Neural-network predictions for materials that may not exist (not calculations)

ML-hybrid DFT (HSE06) run on La2Cu2O2TeS (space group P4mm), Sm on La's site (remark: further charges may be stable; 4f levels left out) finished: donor level (+/0) above Ev = 0.01 eV
ML-r2SCAN with HSE06 band edges run on monoclinic Cu4 Na2 S3 (space group C2/m, monoclinic), Cr_Na (remark: further charges may be stable) finished: donor level (+/0) above Ev = 0.39 eV